Machine-learning estimates for real and hypothetical materials.

Mg2(CH2O2N)(BO3) (P21, monoclinic) | ML-r²SCAN+rVV10 | valence-band hole effective mass 12.2 mₑ
Sr18NiTi8O36 (C2/m, monoclinic) | ML-DFT (r2SCAN) | valence-band hole effective mass 3.6 mₑ
RbK3Zn2Pb2 (Pm) | ML-DFT (r2SCAN) | valence-band hole effective mass 1.07 mₑ
K2Sr2UO6 (Pbcm) | ML-DFT (r2SCAN) | valence-band hole effective mass 4.1 mₑ
Co7Si6O12Cl14 (P3, trigonal) | ML-r²SCAN+U | valence-band hole effective mass 12.7 mₑ
BaKIrS3 (Cm, monoclinic) | ML-DFT (r2SCAN) | valence-band hole effective mass 1.75 mₑ
NaMg6InS8 (Fm-3m, cubic) | ML-HSE06 with spin-orbit coupling where it matters, averaged at 300 K, over all directions | direction-averaged hole mass from HSE06 1.13 mₑ
MgMnGa4Se8 (C2, monoclinic) | ML-r²SCAN+rVV10 | valence-band hole effective mass 2.33 mₑ